Machine-learning estimates, not calculations

crystal; method; remark; W_sep [J/m^2]
P63mc ZnO(10-10) on P63/mmc MnTe(10-12); ML-predicted r²SCAN+rVV10; -; 1
cubic TiN (100) grown on tetragonal InBi (001); ML-predicted r²SCAN+rVV10; -; 0.7
tetragonal CuPN2 (110) grown on trigonal MgI2 (01-11); ML-predicted r²SCAN+rVV10; -; 0.5
tetragonal CuMnAs (100) grown on orthorhombic OsSb2 (110); ML-predicted r²SCAN+rVV10; this method failed a lab check: work of separation; 1.4
rhombohedral BaSiF6 (11-20) grown on orthorhombic Cu2HgSiS4 (010); ML-predicted r²SCAN+rVV10; -; 0.2
tetragonal Ti2N (110) grown on trigonal Ta2C (0001); ML-predicted r²SCAN+rVV10; -; 4.1
cubic Ag (111) grown on orthorhombic ZrPtGe (101); ML-predicted r²SCAN+rVV10; -; 2.2
tetragonal In (110) grown on orthorhombic BiInO3 (010); ML-predicted r²SCAN+rVV10; this method failed a lab check: work of separation; 0.9